| compound | space group | system | theory | remark | result |
|---|---|---|---|---|---|
| ReScGe2 | I4/mmm | (105) surface | ML-RPBE | - | DFT-RPBE adsorption energy E_ads of O -1.39 eV |
| Ta2Ga5(201) surface | P4/mbm | - | ML-r2SCAN | - | workfunction 4.41 eV |
| Sr/β-Ga2O3(-201) contact | - | - | ML-r2SCAN | - | areal energy density of the interface -5.31 J/m^2 |
| La3Pt2Ge4 | C2/m | - | ML-r2SCAN | - | shear modulus G 44.6 GPa |
| Hg3Se2Cl2 | I213 | interstitial Cl, in the growth that favours it most | ML-r2SCAN+rVV10 with HSE06 band edges | further charges may be stable | ΔHf (EF = E_VBM + Eg/2) 1.17 eV |
| FeC2 | P6222 | - | ML-PBEsol with spin–orbit coupling | - | electrical resistivity at 300 K 56 μΩ-cm |
| TlCdPF6 | Cm | - | ML-r2SCAN+rVV10 | - | E_f -2.44 eV/atom |
| Ga0.8125Al0.1875P/GaAs (substrate: GaAs(001)) | - | - | ML-HSE06 with spin–orbit coupling | this method failed a lab check | conduction band lineup (GaAs measured from Al0.1875Ga0.8125P) 0.01 eV |
| Ca2SnTe3 | P-3m1 | V on Sn's site | ML-DD-RSH-CAM | further charges may be stable | (+/0) charge transition level above the VBM 0.01 eV |
| Ca0.5Ba0.5HfO3/LaSc0.75Ga0.25O3 (substrate: LaScO3(001)) | - | - | an ML model of a dielectric-dependent hybrid with spin–orbit coupling | this method failed a lab check | valence band lineup (Ba0.5Ca0.5HfO3 measured from LaGa0.25Sc0.75O3) -0.55 eV |
| amorphous La39Ba36Zr18Hf7 oxide | - | - | ML-r2SCAN+rVV10 | a learned potential made the glass | ρ 5.90 g/cm3 |
| Cs2Ga3Cu2Ge2O8F7 | P3m1 | - | ML-r2SCAN | - | isotropic average of the lattice thermal conductivity tensor at 300 K without isotopic disorder (phonon Boltzmann equation, r2SCAN meta-GGA) 2.56 W/(m·K) |